Estimated by a model fitted to DFT

We ran ML-predicted r2SCAN+rVV10 on a film of HfSiS(001) on orthorhombic SrZrO3(010) (remark: this method failed a lab check: work of separation) and found that its work of separation is 0.79 J/m².

When Pbcn V2C(010) on R-3m KNdTe2(10-14) is calculated with ML-predicted r2SCAN+rVV10 (remark: this method failed a lab check: work of separation), the work of separation is 1.82 J/m².

When Ru(0001) on LaScO3(001) (orthorhombic perovskite type) is calculated with ML-predicted r2SCAN+rVV10 (remark: this method failed a lab check: a work of adhesion's change between two substrates), the work of separation is 1.76 J/m².

We ran ML-predicted r2SCAN+rVV10 on a film of MnBi(10-10) on Co2Al9(001) and found that its work of separation is 1.65 J/m².